Neural-network predictions for materials that may not exist:

non-crystalline Si<sub>0.63</sub>B<sub>0.21</sub>Al<sub>0.16</sub>O<sub>1.365</sub>N<sub>0.3</sub> was studied in ML-r2SCAN+rVV10 (remark: a learned potential made the glass), where its ΔE<sub>form</sub> equals -2.51 eV/atom.

the Pt<sub>3</sub>Sn(111)/single-layer ZrS<sub>2</sub> junction was studied in ML-r2SCAN+rVV10 with HSE06 band edges (remark: this method failed a lab check), where its φ<sub>Bn</sub> equals 0.47 eV.

Within ML-r2SCAN+rVV10, SbAlI<sub>4</sub> (space group No. 12) is found to have an electron band mass of 0.42 m_0.

Within ML-HSE06 + SOC, the junction between GaAs and In<sub>0.1875</sub>Al<sub>0.25</sub>Ga<sub>0.5625</sub>P on GaAs(001) (remark: this method failed a lab check) is found to have a CBO (In<sub>0.1875</sub>Al<sub>0.25</sub>Ga<sub>0.5625</sub>P − GaAs) of 0.11 eV.

Within ML-DFT (r2SCAN), Zn<sub>2</sub>AuMgBa (space group No. 44) is found to have a predicted bandgap of 0.00 eV.

Within ML-r2SCAN on a learned potential's paths, vacancy-mediated Ru self-diffusion in Ru<sub>3</sub>Ga (space group No. 221) (path: the easiest) is found to have a diffusion energy barrier of 1.54 eV.

Within ML-r2SCAN with HSE06's shift, non-crystalline 75.8ZrO<sub>2</sub>·20.5P<sub>2</sub>O<sub>5</sub>·3.7Al<sub>2</sub>O<sub>3</sub> (remark: a learned potential made the glass; this method failed a lab check) is found to have a predicted optical band gap (Tauc) of 5.44 eV.

Within ML-r2SCAN+rVV10 with HSE06 band edges, the Cu2ZnGeS4 (001) (I-42m)/PtO2 (100) (Pnnm) heterojunction is found to have a VBO (Cu<sub>2</sub>ZnGeS<sub>4</sub> − PtO<sub>2</sub>) of 0.60 eV.

Within ML-r2SCAN with HSE06 band edges, Pd<sub>Sr</sub> in PdSrP<sub>2</sub>O<sub>7</sub> (space group No. 74) (remark: further charges may be stable) is found to have a (0/−) CTL above the VBM of 1.38 eV.

The (1 1 -1) surface of Be<sub>5</sub>B<sub>2</sub> (space group No. 15) was studied in ML-DFT (r2SCAN), where its work function φ equals 4.07 eV.

a Sc<sub>3</sub>Ir/a-Al<sub>2</sub>O<sub>3</sub> stack, with 7 O/nm² at the interface was studied in ML-DFT (r2SCAN) (remark: a learned potential made the glass), where its W<sub>sep</sub> (unrelaxed) equals 2.88 J m⁻².

Within ML-hybrid DFT (HSE06), TiSrO<sub>2</sub> (space group No. 129) is found to have a predicted bandgap of 0.00 eV.

the junction between KTa<sub>0.5</sub>Nb<sub>0.5</sub>O<sub>3</sub> and Sr<sub>0.5</sub>Ca<sub>0.5</sub>Sn<sub>0.5</sub>Ti<sub>0.5</sub>O<sub>3</sub> on Sr<sub>0.5</sub>Pb<sub>0.5</sub>ZrO<sub>3</sub>(001) was studied in an ML model of a dielectric-dependent hybrid + SOC (remark: this method failed a lab check), where its CBO (Sr<sub>0.5</sub>Ca<sub>0.5</sub>Sn<sub>0.5</sub>Ti<sub>0.5</sub>O<sub>3</sub> − KTa<sub>0.5</sub>Nb<sub>0.5</sub>O<sub>3</sub>) equals 1.18 eV.

Within ML-r2SCAN+rVV10, ZrCs<sub>2</sub>Se<sub>14</sub> (space group No. 14) is found to have an effective mass of a hole (m*<sub>h</sub>) of 3.12 m_0.

Within ML-r2SCAN+rVV10, MgTiO<sub>3</sub>(0001) [R-3] with a Nb<sub>4</sub>AlC<sub>3</sub>(0001) [P6<sub>3</sub>/mmc] overlayer (remark: this method failed a lab check) is found to have a work of separation (WoS) of 1.65 J m⁻².

AlAs0.4375P0.5625/Al0.25Ga0.75As0.125Sb0.875 on In0.75Al0.25As(001) was studied in ML-HSE06 + SOC (remark: this method failed a lab check), where its CBO (Al<sub>0.25</sub>Ga<sub>0.75</sub>As<sub>0.125</sub>Sb<sub>0.875</sub> − AlAs<sub>0.4375</sub>P<sub>0.5625</sub>) equals 0.59 eV.

Si(BO3)F (space group R3) was studied in ML-DFT (r2SCAN), where its electronic dielectric constant equals 2.06.

Within ML-r2SCAN+rVV10, Ag<sub>3</sub>AsS<sub>4</sub>(110) [Pmn2<sub>1</sub>] with a Bi<sub>2</sub>O<sub>2</sub>Te(103) [I4/mmm] overlayer (remark: this method failed a lab check) is found to have a work of separation (WoS) of 0.49 J m⁻².

amorphous Ge15Si13Se72 was studied in ML-hybrid DFT (HSE06) (remark: a learned potential made the glass), where its predicted band gap excluding tail states equals 2.50 eV.

the Os(10-10)/single-layer PtSe<sub>2</sub> junction was studied in ML-r2SCAN+rVV10 with HSE06 band edges (remark: this method failed a lab check), where its φ<sub>Bn</sub> equals 1.30 eV.

the junction between Si<sub>0.875</sub>Ge<sub>0.125</sub> and Si<sub>0.25</sub>Ge<sub>0.75</sub> on GaAs(001) was studied in ML-HSE06 + SOC (remark: this method failed a lab check), where its CBO (Si<sub>0.25</sub>Ge<sub>0.75</sub> − Si<sub>0.875</sub>Ge<sub>0.125</sub>) equals 0.59 eV.

Within ML-DFT (r2SCAN), Ir<sub>6</sub>Cr<sub>2</sub>B (space group No. 225) is found to have a plasma energy of 4.83 eV.

MgTe<sub>2</sub>(100) [Pa-3] with a Mo(100) [Im-3m] overlayer was studied in ML-r2SCAN+rVV10 (remark: this method failed a lab check), where its work of separation (WoS) equals 2.57 J m⁻².

Within ML-r2SCAN+U+rVV10, Ni<sub>6</sub>Ti<sub>4</sub>O<sub>5</sub> (space group No. 215) is found to have a predicted bandgap of 0.00 eV.